Crystal, Symmetry, Theory, Plasma frequency [eV]
La13Al2, "P-1, #2", ML-r²SCAN, 1.76